Machine-learning estimates, not calculations

When a complex of Pd at a Si site and interstitial Si in diamond cubic Si (Fd-3m) is calculated with ML-estimated HSE06 (remark: shallow levels aren't counted), the energy of the 0/-1 transition above the valence band top is 0.96 eV.
When In at a B site beside a C_N substitution in hexagonal BN is calculated with ML-HSE06, the binding energy of the neutral pair is 0.56 eV.
We ran ML-predicted HSE06 on Ga at a site normally held by Al with a single Li atom replacing Al as its nearest neighbour in alpha-Al2O3 (R-3c) and found that its binding energy (positive if they attract) (Ga_Al(0) + Li_Al(-1) → Ga_Al–Li_Al(-1)) is 0.08 eV.
When Ag-site S with an adjacent Ag vacancy in Ag (fcc) is calculated with ML-estimated r2SCAN, the energy barrier for diffusion (excluding formation) is 0.51 eV.